Approximate values from a learned model for possibly hypothetical materials (not simulated directly)

With ML-r2SCAN+rVV10, we obtain for InGaAs2(100) [zincblende (110)] deposited on BP(110) an interface dipole potential step ΔV of -0.90 eV.
With ML-r2SCAN+rVV10, we obtain for In(110) deposited on AlAs(100) an interface dipole potential step ΔV of -1.05 eV.
With ML-r2SCAN+rVV10, we obtain for WSi2(001) deposited on AlGaAs2(112) [zincblende (110)] an interface dipole potential step ΔV of -0.05 eV.
With ML-r2SCAN+rVV10, we obtain for SrSe(100) deposited on InGaN2(010) [wurtzite (10-10)] an interface dipole potential step ΔV of -1.13 eV.
With ML-r2SCAN+rVV10, we obtain for cubic SrZrO3(100) deposited on BaCu4S3(021) an interface dipole potential step ΔV of -1.25 eV.
With ML-r2SCAN+rVV10, we obtain for MgSiN2(010) deposited on AgLaOS(001) an interface dipole potential step ΔV of 0.35 eV.
Calculations on Hf(0001) deposited on AlN(11-20) with ML-r2SCAN+rVV10 yield an interface dipole potential step ΔV of 1.16 eV.
With ML-r2SCAN+rVV10, we obtain for Pm-3n Nb3Pt(110) on Fm-3m NaBr(100) an interface dipole potential step ΔV of 1.48 eV.
Calculations on Ta(110) deposited on Y2SiO5(10-1) with ML-r2SCAN+rVV10 yield an interface dipole potential step ΔV of 1.83 eV.
With ML-r2SCAN+rVV10, we obtain for cubic C(100) deposited on CuBSe2(101) an interface dipole potential step ΔV of 1.03 eV.
With ML-r2SCAN+rVV10, we obtain for YOF(0001) deposited on InF3(01-12) an interface dipole potential step ΔV of -0.92 eV.
Calculations on HgCdTe2(100) [zincblende (110)] deposited on BiO2(100) with ML-r2SCAN+rVV10 yield an interface dipole potential step ΔV of 0.36 eV.
With ML-r2SCAN+rVV10, we obtain for LaBi(100) deposited on BaNiO3(11-20) an interface dipole potential step ΔV of -0.58 eV.
With ML-r2SCAN+rVV10, we obtain for SrH2(001) deposited on Ba5Ta4O15(0001) an interface dipole potential step ΔV of 1.00 eV.
With ML-r2SCAN+rVV10, we obtain for Ag(100) deposited on CuInS2(110) an interface dipole potential step ΔV of -0.62 eV.
Calculations on TlI(010) deposited on WS2(0001) with ML-r2SCAN+rVV10 yield an interface dipole potential step ΔV of -0.07 eV.
With ML-r2SCAN+rVV10, we obtain for YVO4(100) deposited on TiS2(0001) an interface dipole potential step ΔV of 0.11 eV.
Calculations on Gd3NbO7(100) deposited on TbNiSb(110) with ML-r2SCAN+rVV10 yield an interface dipole potential step ΔV of -2.39 eV.
With ML-r2SCAN+rVV10, we obtain for BaCu2O2(001) deposited on GaAs(100), lattice match 2 an interface dipole potential step ΔV of -2.01 eV.
With ML-r2SCAN+rVV10, we obtain for F-43m SiGe(110) on P-3m1 SrMg2Bi2(0001) an interface dipole potential step ΔV of 1.37 eV.
Calculations on LiF(100) deposited on LaGaO3(100), lattice match 2 with ML-r2SCAN+rVV10 yield an interface dipole potential step ΔV of -0.85 eV.
Calculations on Ag(111) deposited on LaTaO4(011) with ML-r2SCAN+rVV10 yield an interface dipole potential step ΔV of 0.77 eV.
Calculations on Ba3In2O6(001) deposited on tetragonal PbTiO3(100) with ML-r2SCAN+rVV10 yield an interface dipole potential step ΔV of -1.89 eV.
Calculations on ZnF2(110) deposited on PtGeSe(010) with ML-r2SCAN+rVV10 yield an interface dipole potential step ΔV of 0.74 eV.
Calculations on Ni(100) deposited on GeSe(001), lattice match 2 with ML-r2SCAN+rVV10 yield an interface dipole potential step ΔV of 0.82 eV.
Calculations on Y3TaO7(010) deposited on SnO(001) with ML-r2SCAN+rVV10 yield an interface dipole potential step ΔV of 0.14 eV.
Calculations on LaMg3(111) deposited on NaRhO2(0001) with ML-r2SCAN+rVV10 yield an interface dipole potential step ΔV of 2.51 eV.
Calculations on F-43m GaP(110) on Pnma YScO3(100), fit 2 with ML-r2SCAN+rVV10 yield an interface dipole potential step ΔV of 1.43 eV.
Calculations on ZrN(100) deposited on Cu2ZnGeTe4(001) with ML-r2SCAN+rVV10 yield an interface dipole potential step ΔV of -2.74 eV.
Calculations on MgBe2N2(0001) deposited on Ba3P2O8(0001) with ML-r2SCAN+rVV10 yield an interface dipole potential step ΔV of 2.42 eV.
Calculations on Ba3P4(010) deposited on cubic ZnS(100) with ML-r2SCAN+rVV10 yield an interface dipole potential step ΔV of -1.59 eV.
With ML-r2SCAN+rVV10, we obtain for P63/mmc Os(0001) on I41/amd ZrSiO4(100) an interface dipole potential step ΔV of 0.78 eV.